Surrogate-model predictions for materials that may not exist.

IrB6O12 in R-3 by ML-r2SCAN+rVV10 => conduction-band effective mass 12.9 mₑ
β-Al0.25Ga1.75O3/β-Al0.75In0.5Ga0.75O3 on β-Ga2O3(−201) by an ML model of a dielectric-dependent hybrid+SOC (remark: this method failed a lab check) => barrier height for electrons going from β-Al₀.₂₅Ga₁.₇₅O₃ to β-Al₀.₇₅In₀.₅Ga₀.₇₅O₃ 0.04 eV
TaPt₂/ZnS (110) Schottky junction by ML-r²SCAN => interfacial energy γ 1.52 J/m^2
B₂₂As₃S₄ in P3̄m1, no. 164 by ML-r²SCAN => high-frequency dielectric constant 6.18
amorphous silicon lanthanum gallium oxide (La/(Si+La+Ga) = 0.35, Ga/(Si+La+Ga) = 0.08) by ML-HSE (remark: a learned potential made the glass) => predicted bandgap energy with band tails included 5.72 eV
Hf₃Si₂/O-terminated diamond (111) Schottky junction by ML-r²SCAN => interfacial energy γ -5.72 J/m^2
(0001) NaFrTeO₃ surface in P3̄, no. 147 by ML-r²SCAN => valence band maximum below the vacuum level 4.25 eV
Ir₂Si₃ in Cmc2₁, no. 36 by ML-r²SCAN => Drude plasma energy ħΩ_p 3.42 eV